Surrogate-model predictions

Within ML-predicted r²SCAN+rVV10, Ca(001) in contact with Ni2Si(101) (remark: this method has passed no lab check, and failed one on pairs that react) is found to have a work of separation of 2.5 J/m².
the As2S3(010)/SrHfO3(001) interface was studied in ML-predicted r²SCAN+rVV10, where its work of separation equals 0.6 J/m².
Within ML-predicted r²SCAN+rVV10, Ni(001) in contact with Ti-terminated Ti2GaC(0001) (remark: this method has passed no lab check, and failed one on pairs that react) is found to have a work of separation of 5.4 J/m².
Within ML-predicted r²SCAN+rVV10, the Os(0001)/Ta(100) interface is found to have a work of separation of 5.5 J/m².
the Dy(10-10)/Ba2SnO4(001) interface was studied in ML-predicted r²SCAN+rVV10 (remark: this method failed a lab check: work of separation), where its work of separation equals 1.4 J/m².
the Mo5Ge3(101)/MoSe2(0001) interface was studied in ML-predicted r²SCAN+rVV10 (remark: this method failed a lab check: work of separation), where its work of separation equals 0.9 J/m².
Within ML-predicted r²SCAN+rVV10, the TaB(010)/Y2Ti2O7(100) interface (remark: this method failed a lab check: work of separation) is found to have a work of separation of 2.1 J/m².
Within ML-predicted r²SCAN+rVV10, the V3B4(001)/SrMg2N2(0001) interface (remark: this method failed a lab check: work of separation) is found to have a work of separation of 2.7 J/m².
the TmOI(001)/HfGeTe4(010) interface was studied in ML-predicted r²SCAN+rVV10, where its work of separation equals 0.2 J/m².
the GaS(0001)/B6P(0001) interface was studied in ML-predicted r²SCAN+rVV10, where its work of separation equals 1 J/m².
Within ML-predicted r²SCAN+rVV10, the cubic La2O3(110)/RuGa2(111) interface is found to have a work of separation of 1.3 J/m².
Within ML-predicted r²SCAN+rVV10, the ScAl3(110)/Pb2O3(10-1) interface (remark: this method failed a lab check: work of separation) is found to have a work of separation of 4.4 J/m².
the RbI(110)/AlGaN2(010) [wurtzite (10-10)] interface was studied in ML-predicted r²SCAN+rVV10, where its work of separation equals 0.5 J/m².
Within ML-predicted r²SCAN+rVV10, P6222 TaGe2(0001) on P6/mmm SrAg5(0001) is found to have a work of separation of 2.1 J/m².
Within ML-predicted r²SCAN+rVV10, the cubic PbTiO3(100)/cubic GeTe(100) interface is found to have a work of separation of 0.7 J/m².
Within ML-predicted r²SCAN+rVV10, the Ni(110)/W5Si3(100) interface is found to have a work of separation of 3.7 J/m².
Within ML-predicted r²SCAN+rVV10, the Ti5Al2C3(0001)/PbI2(0001) interface (remark: this method failed a lab check: work of separation) is found to have a work of separation of 1.5 J/m².
Within ML-predicted r²SCAN+rVV10, Mo(110) on GaN(11−20) (wurtzite structure) (remark: this method failed its lab check) is found to have a work of separation of 3 J/m².
P6/mmm YSi2(11-20) on Fm-3m Ca(111) was studied in ML-predicted r²SCAN+rVV10, where its work of separation equals 1.9 J/m².
Within ML-predicted r²SCAN+rVV10, the YB6(111)/Sn(101) interface is found to have a work of separation of 1 J/m².
Within ML-predicted r²SCAN+rVV10, the Mg2GeO4(111)/CsCuO(110) interface is found to have a work of separation of 0.8 J/m².
the Hf(0001)/Ti2O(01-11) interface was studied in ML-predicted r²SCAN+rVV10, where its work of separation equals 3.5 J/m².
Pb(001) in contact with YF3(111) was studied in ML-predicted r²SCAN+rVV10 (remark: this method failed a lab check: a work of adhesion's change between two substrates), where its work of separation equals 0.3 J/m².
Within ML-predicted r²SCAN+rVV10, Cmcm HfGe2(010) on Fm-3m CaO(100) (remark: this method failed a lab check: work of separation) is found to have a work of separation of 0.9 J/m².
Within ML-predicted r²SCAN+rVV10, P4/nmm LaOBr(001) on Pm-3m CsPbBr3(100) is found to have a work of separation of 0.3 J/m².
Fm-3m Cu(111) on Cmcm TiSi2(010) was studied in ML-predicted r²SCAN+rVV10, where its work of separation equals 3.2 J/m².
the WSi2(110)/NaLuS2(10-14) interface was studied in ML-predicted r²SCAN+rVV10 (remark: this method failed a lab check: work of separation), where its work of separation equals 1.1 J/m².
Within ML-predicted r²SCAN+rVV10, the NbRu(101)/PtSn(10-11) interface is found to have a work of separation of 3.3 J/m².
Within ML-predicted r²SCAN+rVV10, I-43d Cu15Si4(110) on P213 PdGa(110) is found to have a work of separation of 3.1 J/m².
Within ML-predicted r²SCAN+rVV10, the Ti2AlN(0001)/Ru(10-11) interface is found to have a work of separation of 6.4 J/m².
the cubic HfO2(110)/polar orthorhombic ZrO2(100) interface was studied in ML-predicted r²SCAN+rVV10, where its work of separation equals 1.7 J/m².
Within ML-predicted r²SCAN+rVV10, the BeTe(110)/SiS2(010) interface is found to have a work of separation of 0.2 J/m².